Estimates for ideal, clean interfaces

Calculations on I4/m Ti5Te4(110) on P3121 Te(10-10) with ML-estimated r2SCAN+rVV10 (remark: this method failed a lab check: work of separation) yield a work of separation of 0.5 J/m².

With ML-estimated r2SCAN+rVV10, we obtain for MoSe2(0001) on Cs2TeCl6(111) a work of separation of 0.2 J/m².